Estimated by a model fitted to DFT

| crystal | functional | work of separation [J m-2] |
|---|---|---|
| orthorhombic FeSe2 (001)/tetragonal Ba3In2O6 (001) | ML-r²SCAN+rVV10 | 0.6 |
| cubic VN (100)/fcc Ni (111) | ML-r²SCAN+rVV10 | 2.81 |
| Fm-3m LaMg3(111) on C2/m TaAs2(20-1) | ML-r²SCAN+rVV10 | 2.4 |
| tetragonal TmOI (001)/monoclinic XeF4 (10-2) | ML-r²SCAN+rVV10 | 0.16 |